Estimated by a model fitted to DFT

We ran ML-predicted r2SCAN+rVV10 on SmRh(110) [Pm-3m] on BaNbO3(110) [Pm-3m] and found that its separation work is 2 J m-2.

We ran ML-predicted r2SCAN+rVV10 on K(100) [Im-3m] on Cu6Sn5(001) [C2/c] and found that its separation work is 1.2 J m-2.

We ran ML-predicted r2SCAN+rVV10 on Im-3m K(100) on P6/mmm TaB2(0001) and found that its separation work is 1.5 J m-2.

When InN(0001)A [P6_3mc] on Sr2NI(0001) [R-3m] is calculated with ML-predicted r2SCAN+rVV10, the separation work is 0.5 J m-2.

When LaSn3(100) [Pm-3m] on YB4(001) [P4/mbm] is calculated with ML-predicted r2SCAN+rVV10, the separation work is 2.7 J m-2.

When I-42d CaGeN2(001) on R-3m CdCN2(11-20) is calculated with ML-predicted r2SCAN+rVV10, the separation work is 1.5 J m-2.

We ran ML-predicted r2SCAN+rVV10 on Ni(110) [Fm-3m] on ZnGa2O4(110) [Fd-3m] (remark: this method failed a lab check: work of separation) and found that its separation work is 1.8 J m-2.

We ran ML-predicted r2SCAN+rVV10 on ZrB2(11-20) [P6/mmm] on MgSc2S4(100) [Fd-3m] (remark: this method failed a lab check: work of separation) and found that its separation work is 1.7 J m-2.

When I4/mcm CuAl2(110) on I4mm Pb2ZrTiO6(110) [perovskite (100)] is calculated with ML-predicted r2SCAN+rVV10 (remark: this method failed a lab check: work of separation), the separation work is 1.5 J m-2.

When P63/mmc Ho(0001) on Im-3m V(100) is calculated with ML-predicted r2SCAN+rVV10, the separation work is 3.3 J m-2.

When PdCu3(111) [Pm-3m] on TmTl(100) [Pm-3m] is calculated with ML-predicted r2SCAN+rVV10, the separation work is 3.1 J m-2.

We ran ML-predicted r2SCAN+rVV10 on Cu(110) [Fm-3m] on Ni(111) [Fm-3m] and found that its separation work is 3.4 J m-2.